Predictions of a model fitted to DFT for known or invented materials (not calculations):

compound, functional, remark, result
"β-Al0.5In0.25Ga1.25O3/β-AlIn0.25Ga0.75O3, strained to β-Ga2O3 (010)", an ML model of a dielectric-dependent hybrid + spin-orbit coupling, this method failed a lab check, hole barrier from β-Al0.5In0.25Ga1.25O3 into β-AlIn0.25Ga0.75O3 0.2 eV
"BaTiO3/SrHfO3, strained to Ba0.5Ca0.5TiO3 (001)", an ML model of a dielectric-dependent hybrid + spin-orbit coupling, this method failed a lab check, hole barrier from BaTiO3 into SrHfO3 0.8 eV
"β-Al1.5In0.25Ga0.25O3/β-Al0.75In0.25GaO3, strained to β-Al0.75In0.25GaO3 (001)", an ML model of a dielectric-dependent hybrid + spin-orbit coupling, this method failed a lab check, hole barrier from β-Al1.5In0.25Ga0.25O3 into β-Al0.75In0.25GaO3 -0.3 eV
β-AlGaO3/β-AlIn0.25Ga0.75O3 on β-Al1.5In0.25Ga0.25O3(010), an ML model of a dielectric-dependent hybrid + spin-orbit coupling, this method failed a lab check, hole barrier from β-AlGaO3 into β-AlIn0.25Ga0.75O3 0.1 eV
"NaSbO3/PbSn0.5Ti0.5O3, strained to LaAl0.75Sc0.25O3 (001)", an ML model of a dielectric-dependent hybrid + spin-orbit coupling, this method failed a lab check, hole barrier from NaSbO3 into PbSn0.5Ti0.5O3 -1.9 eV
"Sr0.5Pb0.5HfO3/KTaO3, strained to NdScO3 (001)", an ML model of a dielectric-dependent hybrid + spin-orbit coupling, this method failed a lab check, hole barrier from Sr0.5Pb0.5HfO3 into KTaO3 1.0 eV
NaNbO3/BiGaO3 on NdScO3(001), an ML model of a dielectric-dependent hybrid + spin-orbit coupling, this method failed a lab check, hole barrier from NaNbO3 into BiGaO3 -0.7 eV
"LaGaO3/NaSbO3, strained to NdScO3 (001)", an ML model of a dielectric-dependent hybrid + spin-orbit coupling, this method failed a lab check, hole barrier from LaGaO3 into NaSbO3 0.5 eV